Estimates, from a fitted model

Columns: ML-estimated band-gap energy [eV]; ML-estimated incompressibility [GPa]
Li0.7Ag0.3FeO2 1.82 136
Cs₂PdSe₇.₉₂S₀.₀₈ 1.49 14.9
cadmium strontium oxide Cd₀.₁₉Sr₀.₈₁O [Fm3̄m] 3.90 99
FeGeSe₃ 1.25 37.1
Li₅SbS₃I₁.₉₄W₀.₀₆ 2.61 20.2
In₄Cd₅Rb₄Se₁₁S₂ 2.24 24.8
CdYb₂GeP₄ 1.26 78
cadmium nickel selenide Cd₀.₉₇Ni₀.₀₃Se [P6₃mc] 1.82 53
Sn0.3Ag8Se6Ge0.7 0.88 46.1
Ag₄Zn₃P₃ClO₁₂ 3.51 79
Sn₃TeO₆ 2.78 71
MgBi4Te5.25Se1.75 0.33 40.8
H₇PN₄ 6.08 18.0
BaTlGeAuSe₄ 1.67 30.2
CsPrZnO3 4.13 74
GdH₆N₂Cl₃ 5.24 26.1
Gd₀.₉₈Eu₀.₀₀₉₆Pb₀.₀₀₀₄Tb₀.₀₁AlO₃ 7.08 199
Cs₂P₀.₀₁Sb₀.₉₉ 0.62 14.4
Sn0.55Ca0.45S 1.61 49.3
CaSn₀.₇₅Ge₀.₂₅N₂ 2.46 118
Li4Hf3S14 2.35 51
VNaGeO₅ [Pna2₁] 2.68 78
Ag₀.₄Li₀.₆YSiS₄ 3.03 58
Ag₃SBr₀.₂₂I₀.₇₈ 1.03 43.9